ML-r²SCAN predicts that orthorhombic AlSiO$_{2}$N (Pca2$_{1}$, orthorhombic) has a static dielectric constant of 5.60. ML-HSEsol gives hexagonal Cd$_{3}$TaMg$_{3}$RbS$_{11}$ (P$\bar{6}$, hexagonal) a static dielectric constant of 9.4.